Rough figures, taken from calculations and perturbed at random.

According to approximate HSE06 with spin–orbit coupling, the hole barrier from the first layer into the second for the AlAs/In0.5Ga0.5As0.3125P0.6875 interface, (001) orientation, at the in-plane lattice constant of AlAs equals -0.3 eV.
For the AlGaSb (31.25% Al)/InGaAs (93.75% In) interface, (001) orientation, at the in-plane lattice constant of In0.9375Ga0.0625As, we find the approximate HSE06 with spin–orbit coupling hole barrier from the first layer into the second to be 0.4 eV.
The hole barrier from the first layer into the second for Zn0.625Mg0.375S0.5625Se0.4375/GaAs on GaAs(110), according to approximate HSE06 with spin–orbit coupling, is about -1.52 eV.
Checked the approximate HSE06 with spin–orbit coupling hole barrier from the first layer into the second for the Al0.625Ga0.375P0.625Sb0.375/Al0.75Ga0.25As0.625P0.375 interface, (001) orientation, at the in-plane lattice constant of GaAs and got about 0.5 eV.
Result for the Zn0.625Mg0.375S0.625Se0.375/Hg0.375Zn0.625S0.75Se0.1875Te0.0625 interface, (001) orientation, at the in-plane lattice constant of GaAs, approximate HSE06 with spin–orbit coupling level, hole barrier from the first layer into the second: -0.3 eV.
The predicted hole barrier from the first layer into the second for the KNbO3/LaSc0.75Lu0.25O3 interface, (001) orientation, at the in-plane lattice constant of KNbO3, using approximate dielectric-dependent hybrid with spin–orbit coupling, is about -0.3 eV.
Method: approximate HSE06 with spin–orbit coupling; property: hole barrier from the first layer into the second; structure: the GaP/InGaP (12.5% In) interface, (001) orientation, at the in-plane lattice constant of GaP; value: about -0.05 eV.
Approximate HSE06 with spin–orbit coupling hole barrier from the first layer into the second for the GaAs/Al0.9375Ga0.0625As0.5625P0.4375 interface, (001) orientation, at the in-plane lattice constant of GaAs: about 0.6 eV.
When In0.5Ga0.5As0.75P0.25/Zn0.125Cd0.875S on MgS0.625Se0.375(110) is treated with approximate HSE06 with spin–orbit coupling, the hole barrier from the first layer into the second is about 1.06 eV.
Evaluating the hole barrier from the first layer into the second for the Ge/AlAsP (31.25% P) interface, (110) orientation, at the in-plane lattice constant of ZnSe with approximate HSE06 with spin–orbit coupling gives about 1.5 eV.
The hole barrier from the first layer into the second obtained with approximate dielectric-dependent hybrid with spin–orbit coupling for the K0.5Ag0.5NbO3/K0.5Ag0.5Ta0.5Nb0.5O3 interface, (001) orientation, at the in-plane lattice constant of SrTiO3 is 0.06 eV.
At the approximate dielectric-dependent hybrid with spin–orbit coupling level, the hole barrier from the first layer into the second for the AgNbO3/BiScO3 interface, (001) orientation, at the in-plane lattice constant of BiScO3 is 0.2 eV.
The short answer is that the approximate dielectric-dependent hybrid with spin–orbit coupling hole barrier from the first layer into the second for BaSnO3/KTaO3 on NdScO3(001) is about -0.3 eV.
In approximate HSE06 with spin–orbit coupling, the hole barrier from the first layer into the second associated with AlSb/In0.9375Ga0.0625As on InAs(001) is about 0.22 eV.
Our approximate HSE06 with spin–orbit coupling estimate of the hole barrier from the first layer into the second for the HgMgS (31.25% Hg)/Zn0.75Mg0.25S0.75Te0.25 interface, (001) orientation, at the in-plane lattice constant of GaAs is about -0.99 eV.
